{"compound": "junction between ZnxCd1−xSe (x = 0.6875) and germanium, coherently strained to (110)-oriented GaAs", "method": "ML-HSE06 + SOC", "remark": "this method failed a lab check", "ΔEv (Zn0.6875Cd0.3125Se relative to Ge) [eV]": -1.38}
{"compound": "Mg0.125Zn0.875O/In0.0625Al0.1875Ga0.75N on GaN(0001)", "method": "ML-HSE06 + SOC", "remark": "this method failed a lab check", "ΔEv (Mg0.125Zn0.875O relative to In0.0625Al0.1875Ga0.75N) [eV]": 0.05}
{"compound": "junction between magnesium sulfide and Al0.6875Ga0.3125As0.8125Sb0.1875, coherently strained to (110)-oriented GaAs", "method": "ML-HSE06 + SOC", "remark": "this method failed a lab check", "ΔEv (MgS relative to Al0.6875Ga0.3125As0.8125Sb0.1875) [eV]": -2.49}
{"compound": "junction between Hg0.6875Mg0.3125Se0.1875Te0.8125 and zinc selenide, coherently strained to (001)-oriented CdTe", "method": "ML-HSE06 + SOC", "remark": "this method failed a lab check", "ΔEv (Hg0.6875Mg0.3125Se0.1875Te0.8125 relative to ZnSe) [eV]": 0.25}
{"compound": "junction between In0.625Al0.375As0.9375P0.0625 and InxGa1−xP (x = 0.4375), coherently strained to (001)-oriented InP", "method": "ML-HSE06 + SOC", "remark": "this method failed a lab check", "ΔEv (In0.625Al0.375As0.9375P0.0625 relative to In0.4375Ga0.5625P) [eV]": 0.03}
{"compound": "junction between InxGa1−xAs (x = 0.5) and InxGa1−xP (x = 0.5), coherently strained to (001)-oriented GaAs", "method": "ML-HSE06 + SOC", "remark": "this method failed a lab check", "ΔEv (In0.5Ga0.5As relative to In0.5Ga0.5P) [eV]": 0.65}
{"compound": "junction between GaAs1−xSbx (x = 0.9375) and In0.25Al0.5625Ga0.1875As, coherently strained to (001)-oriented GaAs", "method": "ML-HSE06 + SOC", "remark": "this method failed a lab check", "ΔEv (GaAs0.0625Sb0.9375 relative to In0.25Al0.5625Ga0.1875As) [eV]": 1.33}
{"compound": "junction between Si1−xGex (x = 0.25) and Zn0.8125Cd0.0625Mg0.125Se, coherently strained to (110)-oriented Ge", "method": "ML-HSE06 + SOC", "remark": "this method failed a lab check", "ΔEv (Si0.75Ge0.25 relative to Zn0.8125Cd0.0625Mg0.125Se) [eV]": 1.13}
{"compound": "junction between gallium arsenide and HgxCd1−xS (x = 0.375), coherently strained to (001)-oriented InP", "method": "ML-HSE06 + SOC", "remark": "this method failed a lab check", "ΔEv (GaAs relative to Hg0.375Cd0.625S) [eV]": 1.10}
{"compound": "junction between In0.75Ga0.25As0.1875P0.8125 and gallium antimonide, coherently strained to (001)-oriented InP", "method": "ML-HSE06 + SOC", "remark": "this method failed a lab check", "ΔEv (In0.75Ga0.25As0.1875P0.8125 relative to GaSb) [eV]": -1.10}
{"compound": "junction between GaAs1−xPx (x = 0.0625) and InxAl1−xAs (x = 0.625), coherently strained to (001)-oriented In0.5Ga0.5P", "method": "ML-HSE06 + SOC", "remark": "this method failed a lab check", "ΔEv (GaAs0.9375P0.0625 relative to In0.625Al0.375As) [eV]": -0.04}
{"compound": "junction between AlxGa1−xSb (x = 0.5625) and InxAl1−xSb (x = 0.125), coherently strained to (001)-oriented GaSb", "method": "ML-HSE06 + SOC", "remark": "this method failed a lab check", "ΔEv (Al0.5625Ga0.4375Sb relative to In0.125Al0.875Sb) [eV]": 0.09}
{"compound": "junction between silicon and AlAs0.6875P0.1875Sb0.125, coherently strained to (001)-oriented ZnSe", "method": "ML-HSE06 + SOC", "remark": "this method failed a lab check", "ΔEv (Si relative to AlAs0.6875P0.1875Sb0.125) [eV]": 0.22}
{"compound": "junction between ZnxCd1−xSe (x = 0.25) and indium phosphide, coherently strained to (001)-oriented Zn0.25Cd0.75Se", "method": "ML-HSE06 + SOC", "remark": "this method failed a lab check", "ΔEv (Zn0.25Cd0.75Se relative to InP) [eV]": -0.40}
{"compound": "junction between AlxGa1−xN (x = 0.5625) and InxAl1−xN (x = 0.125), coherently strained to (0001)-oriented Al0.8125Ga0.1875N", "method": "ML-HSE06 + SOC", "remark": "this method failed a lab check", "ΔEv (Al0.5625Ga0.4375N relative to In0.125Al0.875N) [eV]": -0.01}
{"compound": "Ge/Zn0.875Mg0.125Se on Si(110)", "method": "ML-HSE06 + SOC", "remark": "this method failed a lab check", "ΔEv (Ge relative to Zn0.875Mg0.125Se) [eV]": 1.69}